Estimates from a network trained on simulations (not first-principles results)

- cubic CdSe(110)/rhombohedral LiTaO3(11-20) interface: ML-r²SCAN+rVV10 with HSE06 band edges valence offset (film less substrate) 2.5 eV
- F-43m ZnTe(111)B on F-43m SiC(110): ML-r²SCAN+rVV10 with HSE06 band edges valence offset (film less substrate) 0.8 eV
- orthorhombic SiS2(010)/cubic Rb2O(110) interface: ML-r²SCAN+rVV10 with HSE06 band edges valence offset (film less substrate) -2.8 eV
- rhombohedral Bi2Te2Se(0001)/cubic CeO2(110) interface: ML-r²SCAN+rVV10 with HSE06 band edges valence offset (film less substrate) 0.9 eV
- hexagonal CdSe(10-10)/monoclinic BaTi2O5(001) interface: ML-r²SCAN+rVV10 with HSE06 band edges valence offset (film less substrate) 1.0 eV
- double perovskite Ca3WO6(010)/tetragonal Ba2ZrO4(001) interface: ML-r²SCAN+rVV10 with HSE06 band edges valence offset (film less substrate) -0.9 eV
- double perovskite Ca3WO6(001)/cotunnite-type BaH2(001) interface, lattice match 2: ML-r²SCAN+rVV10 with HSE06 band edges valence offset (film less substrate) -1.5 eV
- rhombohedral CdCl2(0001)/SiO2(110) (I-42d) interface: ML-r²SCAN+rVV10 with HSE06 band edges valence offset (film less substrate) 1.1 eV
- wolframite-type ZnWO4(110)/cubic PbSe(100) interface: ML-r²SCAN+rVV10 with HSE06 band edges valence offset (film less substrate) -3.8 eV
- P63mc PbI2(0001) [4H polytype] on R-3 CrCl3(0001): ML-r²SCAN+rVV10 with HSE06 band edges valence offset (film less substrate) 1.9 eV
- orthorhombic TcP3(100)/rhombohedral RbTmS2(0001) interface, lattice match 2: ML-r²SCAN+rVV10 with HSE06 band edges (remark: 4f levels left out) valence offset (film less substrate) -0.4 eV
- tetragonal SnO(001)/orthorhombic In4Te3(010) interface: ML-r²SCAN+rVV10 with HSE06 band edges valence offset (film less substrate) 0.0 eV
- cubic GeTe(100)/cubic RbF(100) interface, lattice match 2: ML-r²SCAN+rVV10 with HSE06 band edges valence offset (film less substrate) 3.4 eV
- P6322 CaTa4O11(10-12) on Aea2 Si2CN4(100): ML-r²SCAN+rVV10 with HSE06 band edges valence offset (film less substrate) -1.0 eV
- cubic InAs(110)/cubic ScPdSb(110) interface: ML-r²SCAN+rVV10 with HSE06 band edges valence offset (film less substrate) -1.0 eV
- tetragonal InGaAs2(100) [zincblende (110)]/trigonal SiO2(10-10) interface: ML-r²SCAN+rVV10 with HSE06 band edges valence offset (film less substrate) 3.6 eV
- cubic TlBr(110)/cubic InP(110) interface: ML-r²SCAN+rVV10 with HSE06 band edges valence offset (film less substrate) -1.0 eV
- Fm-3m RbCl(110) on Fm-3m LaN(100): ML-r²SCAN+rVV10 with HSE06 band edges valence offset (film less substrate) -4.1 eV
- Pm-3m BaSnO3(100) on I4/mmm PbF4(001): ML-r²SCAN+rVV10 with HSE06 band edges valence offset (film less substrate) 2.8 eV
- monoclinic MgV2O6(001)/rhombohedral Al2O3(01-12) interface, lattice match 2: ML-r²SCAN+rVV10 with HSE06 band edges valence offset (film less substrate) -0.4 eV
- anosovite-type Ta3N5(110)/wurtz-stannite AgCd2GaS4(110) interface: ML-r²SCAN+rVV10 with HSE06 band edges valence offset (film less substrate) -0.2 eV
- orthorhombic CaNb2O4(011)/hexagonal MoS2(0001) interface: ML-r²SCAN+rVV10 with HSE06 band edges valence offset (film less substrate) 0.8 eV
- cubic CoCr2O4(100)/orthorhombic LaLuO3(001) interface, lattice match 2: ML-r²SCAN+rVV10 with HSE06 band edges valence offset (film less substrate) 1.0 eV
- cubic C(100)/orthorhombic AlInN2(010) [wurtzite (10-10)] interface, lattice match 3: ML-r²SCAN+rVV10 with HSE06 band edges valence offset (film less substrate) 1.0 eV